1. Pt (100)/1L-MoSe2: ML-r²SCAN+rVV10 unrelaxed work of separation W_sep 1.43 J m⁻²
2. In (001)/1L-Bi2Te3: ML-r²SCAN+rVV10 unrelaxed work of separation W_sep 0.42 J m⁻²
3. monolayer HfSe2 on Ir(111): ML-r²SCAN+rVV10 unrelaxed work of separation W_sep 1.15 J m⁻²
4. Tl (0001)/1L-ZrSe2: ML-r²SCAN+rVV10 unrelaxed work of separation W_sep 0.62 J m⁻²